A fitted model's guesses for known or invented materials (not calculations):

- Lu3SCl7 (P3m1, #156): ML-r²SCAN+rVV10 electron mass (in the ab plane) 0.9 m_e
- PAgCO3F (P-6m2, #187): ML-r²SCAN electron mass (in the ab plane) 1.4 m_e